Surrogate-model predictions for materials that may not exist (not first-principles results)

With ML-r²SCAN, we obtain for one nickel and one scandium atom with their lattice sites swapped in LaScNiP2 (space group P-3m1) (charge: 0) an energy cost of swapping two nearby atoms of 4.19 eV.